Compound; Symmetry; System; Functional; Remark; Result
tetragonal SrAs2CO3; I4/mmm, #139; -; ML-r2SCAN meta-GGA; -; bulk modulus K 53 GPa
trigonal Nb6Hf3Ac3KO26; P-31c, #163; -; ML-r2SCAN meta-GGA; without LO-TO splitting; maximum zone-center phonon frequency (no LO-TO splitting) 842 1/cm
rhombohedral CdMgSSe; R3m, #160; -; ML-r²SCAN and r²SCAN+rVV10; -; ε_inf 4.93
hexagonal SnAg12Cd7Te14; P-62m, #189; -; ML-HSE06 hybrid DFT; -; predicted VBM–CBM gap 0.53 eV
SiO2/HfO2 (amorphous, oxide dipole layer with Dy/Ca = 50/50, Dy + Ca dose: 10.9×10¹⁴ atoms/cm²); -; -; ML-r2SCAN meta-GGA; "a learned potential made the glass; this method failed a lab check; the HfO2 is largely crystalline"; ΔVth -0.668 V
cubic Ba; Im-3m, #229; Cu as a dilute alloying solute; ML-r2SCAN meta-GGA; -; E_sol relative to the pure solute element 0.79 eV
CaMnOSe; Cmc21; at 300 K; ML-r2SCAN meta-GGA; -; κL (isotopically pure) 4.1 W/m-K
monoclinic Au21Pd15Be2Zr; C2/m, #12; (101) face; ML-r2SCAN meta-GGA; -; E_surf 1.22 J/m²
cubic ReN2; Fd-3m, #227; -; ML-r2SCAN meta-GGA; -; shear elastic modulus 26.0 GPa
rhombohedral CrNbMg; R3m, #160; -; ML-r2SCAN meta-GGA; -; predicted VBM–CBM gap 0.00 eV
amorphous Ga33Ba13Se54 (at.%); -; -; ML-r²SCAN with HSE06's shift; "a learned potential made the glass; this method failed a lab check"; predicted optical gap E_opt from Tauc extrapolation 2.11 eV
CuAu (101)–LiAlO2 (100) interface; -; -; ML-r²SCAN+rVV10 with HSE06 band edges; -; Schottky barrier height for electrons 2.82 eV
LiWN2; R3m; (01-15) surface; ML-r2SCAN meta-GGA; -; E_ads(H) from r2SCAN -0.71 eV
amorphous Si90P6B4 oxide; -; -; ML-r2SCAN meta-GGA; a learned potential made the glass; static relative permittivity 3.79
rhombohedral MgPO3CH3; R3, #146; (11-23) face; ML-r2SCAN meta-GGA; -; E_surf 0.67 J/m²
Ti (0001)–Sr-ended SrSnO3 (010) interface; -; -; ML-r²SCAN+rVV10 with HSE06 band edges; -; Schottky barrier height for electrons -0.18 eV
junction between Ge and Al0.375Ga0.625As0.0625P0.9375 on a (001) GaAs substrate; -; -; ML-HSE06+SOC; this method failed a lab check; conduction-band offset (Al0.375Ga0.625As0.0625P0.9375 minus Ge) -0.10 eV
triclinic C5H6O4; P-1, #2; (011) face; ML-r2SCAN meta-GGA; -; E_surf 0.11 J/m²
junction between InxGa1−xP (x = 0.625) and InxGa1−xAs (x = 0.875) on a (001) InP substrate; -; -; ML-HSE06+SOC; this method failed a lab check; valence-band offset (In0.625Ga0.375P minus In0.875Ga0.125As) -0.41 eV
Mg3WN4; Pmn21; C on N's site, in the growth that favours it most; ML-r²SCAN with HSE06 band edges; further charges may be stable; formation energy with the Fermi level at midgap 1.86 eV
trigonal SnAcSbO6; P-31c, #163; V(Ac)^{0} defect, Ac-rich; ML-r2SCAN meta-GGA; -; formation enthalpy 15.48 eV
BiF5; I4/m; Pb on Bi's site; ML-HSE06 hybrid DFT; further charges may be stable; (+1/0) level relative to the valence band maximum 0.97 eV
rhombohedral BiAsSe2S; R3m, #160; -; ML-HSE06 with spin-orbit coupling where it matters; -; electron effective mass 0.175 m_e
Pm-3m SrHg (110)/P4_2/mnm TiO2 (110), lattice match 4; -; -; ML-r²SCAN+rVV10; this method failed a lab check; ideal work of separation (W_sep) 1.70 J/m²